Task: estimate the ML-r²SCAN+rVV10 result for Ca10H10Br2N6O2Zn [P21/m].
Answer: mh* 5.9 m_e

Task: estimate the ML-r²SCAN result for the (101) surface of Sc4As2O9 [P1].
Answer: γ_surf 0.77 J m⁻²

Task: estimate the ML model of a dielectric-dependent hybrid with spin–orbit coupling result for a β-Al₀.₅In₀.₂₅Ga₁.₂₅O₃/β-In₀.₂₅Al₀.₇₅GaO₃ heterostructure, (001) orientation, at the in-plane lattice constant of β-Al₀.₅Ga₁.₅O₃ (remark: this method failed a lab check).
Answer: conduction band offset (β-Al₀.₇₅In₀.₂₅GaO₃ relative to β-Al₀.₅In₀.₂₅Ga₁.₂₅O₃) 0.25 eV

Task: estimate the ML-r²SCAN result for Pd6AsSb [P4/mmm].
Answer: G 32.9 GPa

Q: What does ML-r²SCAN+rVV10 with HSE06 band edges give for RuGa₂(001) [Fddd] covered by Ni₃Sn₄(001) [C2/m] (remark: this method failed a lab check)?
A: The electron barrier height is 0.79 eV.

Task: estimate the ML-r²SCAN+rVV10 result for Mo(110) on NbC(001) (rock salt structure) (remark: this method failed a lab check).
Answer: work of interfacial separation per unit area 3.81 J m⁻²

Task: estimate the ML-r²SCAN result for HoCuSn [P321, trigonal].
Answer: bulk modulus B 86 GPa

Task: estimate the ML-r²SCAN result for Sr₂YSi₉Ir₃ [Cmmm, orthorhombic].
Answer: predicted band-gap energy 0.00 eV

Q: What does ML-r²SCAN+rVV10 give for amorphous Sb48Si21Nb20Ga11 oxide (remark: a learned potential made the glass)?
A: The Young's modulus E is 71 GPa.

Task: estimate the ML-r²SCAN result for YSi₃ [I4/mmm, tetragonal] (remark: without LO-TO splitting).
Answer: maximum zone-center phonon frequency (no LO-TO splitting) 404 cm-1

Q: What does ML-r²SCAN give for the (201) surface of LaNiPtGa2 [P4/nmm]?
A: The E_vac − EF is 3.69 eV.

Task: estimate the ML-r²SCAN result for the Li₂NaAl₃F₁₂(0001) surface [R-3m, rhombohedral] (from the bulk band edges).
Answer: ionization potential 8.69 eV

Task: estimate the ML-r²SCAN+rVV10 result for melt-quenched amorphous Al₀.₆₅Si₀.₃₅O₀.₇₁₉N₀.₆₃₇ (remark: a learned potential made the glass).
Answer: Young's modulus E 187 GPa

Q: What does ML-r²SCAN+rVV10 give for TlAg₂InS₄ [I-4, tetragonal]?
A: The electron effective mass is 0.103 m_e.

Q: What does ML-HSE06 with spin–orbit coupling give for a Mg₀.₃₇₅Zn₀.₆₂₅S/Ga₀.₉₃₇₅In₀.₀₆₂₅Sb heterostructure, (001) orientation, at the in-plane lattice constant of GaSb (remark: this method failed a lab check)?
A: The conduction band offset (In₀.₀₆₂₅Ga₀.₉₃₇₅Sb relative to Zn₀.₆₂₅Mg₀.₃₇₅S) is 0.08 eV.

Task: estimate the ML-r²SCAN+U result for Dy₃BiO₆ [R3, rhombohedral].
Answer: electron effective mass 1.60 m_e